| Crystal | Symmetry | Method | Remark | Result |
|---|---|---|---|---|
| trigonal MgGeTeSe | P3m1, no. 156 | ML-r2SCAN+rVV10 | - | shear modulus 16.5 GPa |
| YNi3/AlGaN2(10-10) interface | - | ML-r2SCAN with HSE06 band edges | this method failed a lab check | E_c − E_F at the interface 2.11 eV |